Surrogate-model predictions (not simulated directly).

* monoclinic rhodium nickel chloride RhNiCl₅ [C2/c]: ML-r2SCAN enthalpy of formation -0.9 eV atom⁻¹
* orthorhombic intermetallic CaRhIn₄ [Pmma]: ML-r2SCAN enthalpy of formation -0.5 eV atom⁻¹
* a-Ge₀.₆Ta₀.₄O₂.₂/GaN: ML-r²SCAN with hybrid band edges (remark: a learned potential made the glass; this method failed a lab check) conduction band offset (barrier for electrons) 1.5 eV
* amorphous Si42Al23Ba23Sr12 oxynitride with 60% N: ML-r²SCAN+rVV10 (remark: a learned potential made the glass) Young's modulus 95 GPa
* a-TiO₁.₇₁N₀.₁₉/Si: ML-r²SCAN with hybrid band edges (remark: a learned potential made the glass; this method failed a lab check) conduction band offset (barrier for electrons) -0.1 eV
* film of Pd₅B₂ on diamond(001): ML-r2SCAN specific interfacial energy 4.2 J/m²
* Hf3Sc2Si4 [P41212]: ML-r²SCAN, quasi-harmonic to first order mean linear thermal expansion coefficient at 300 K from r2SCAN 8 ppm/K
* WTe₄I homobilayer: ML-r²SCAN+rVV10 (remark: this method failed a lab check) energy per unit area required to separate the layers 0.30 J/m²
* amorphous SiOH (atomic ratio Si:O:H = 87:7:6, ρ = 2.171 g/cm³): ML-r²SCAN+rVV10 (remark: a learned potential made the glass) Young's modulus 98 GPa
* orthorhombic intermetallic Ti₃FeMo₂Au₂ [Pnna]: ML-r2SCAN Drude plasma frequency 3.0 eV
* monoclinic B2 Ca2 O5 [P2₁/c]: ML-r2SCAN (remark: without LO-TO splitting) highest phonon wavenumber at q = 0 (without LO–TO splitting) 1457 cm-1
* orthorhombic potassium sodium lithium arsenide KNaLiAs [Pmn2₁], As-site vacancy: ML-r²SCAN with HSE06 band edges (remark: further charges may be stable) E(0/+) - E_VBM 1.2 eV